Estimates, from a fitted model

# room-temperature ML-estimated elastic constant C11 for YbSi₂Au₂
value = '155 GPa'